The numbers that follow are not calculations or measurements: all are machine-learned estimates of what the specified method would give. Some random noise has been added.

Going by ML-HSE, the binding energy of the complex for neutral pair from neutral constituents (isolated defects minus complex) for an Al–Ba defect pair (Al_{Ge}–Ba_{Ge}) in Ge should be 1.3 eV.
At the ML-HSE level, the pairing energy (neutral defects, positive means attraction) for Ti on Ge's site next to interstitial Pd in diamond-cubic Ge (Fd-3m) is 1.3 eV.
The ML-HSE number for the cluster binding energy (isolated neutral vacancy and dopants minus the neutral cluster) of a vacancy with two P and one Be on neighbouring lattice sites in diamond cubic Si is 5.2 eV.
For the Cr_Ge–Nb_i center in Ge, we find the ML-HSE complex binding energy for neutral defects (positive means attraction) to be 2.5 eV.
According to ML-HSE, the binding energy (positive if they attract) (between neutral defects) for Mg_Ge–As_Ge in α-Ge equals about 2.0 eV.
The binding energy (positive if they attract) (between neutral defects) that ML-HSE assigns to a defect pair of a substitutional Se dopant and a Ge vacancy in diamond-cubic Ge is about 2.1 eV.
